ML estimates for real and hypothetical materials

With ML-r2SCAN+rVV10, we obtain for InSb3 [Cmcm] a reflectance (550 nm) of 72.0 %.